ML estimates for materials that may not exist (not simulated directly)

Hg3Ga2S6 in C2 was studied in ML-r2SCAN+rVV10, without spin-orbit coupling, over all directions, where its mean electron mass equals 0.17 m_e.
NaCu2NpCl8 in P-1 was studied in ML-r2SCAN+rVV10, where its mean electron mass equals 9 m_e.
LaYH2Se2 in P-6m2 was studied in ML-r2SCAN, where its mean electron mass equals 0.5 m_e.
Within ML-r2SCAN+rVV10, C7H7CeBr2O8 in P-1 is found to have a mean electron mass of 18 m_e.
Within ML-r2SCAN, Rb6GaAs3 in P-1 is found to have a mean electron mass of 0.22 m_e.
Within ML-r2SCAN, Bi2W3O12 in Fddd is found to have a mean electron mass of 1.9 m_e.
Within ML-r2SCAN, TiTeO4 in P21/c is found to have a mean electron mass of 1.6 m_e.
Tl2CaGeCl6 in R-3 was studied in ML-r2SCAN+U+rVV10, where its mean electron mass equals 0.6 m_e.
Within ML-r2SCAN, Li4Al3Ge3O12Cl sodalite is found to have a mean electron mass of 0.5 m_e.
K2TcCl5F in I4mm was studied in ML-r2SCAN+rVV10, where its mean electron mass equals 8 m_e.
Within ML-r2SCAN+rVV10, TlAs4O6Br in P6/mmm is found to have a mean electron mass of 0.6 m_e.
AlCl2·2H2O in C2/m was studied in ML-r2SCAN+U+rVV10, where its mean electron mass equals 0.5 m_e.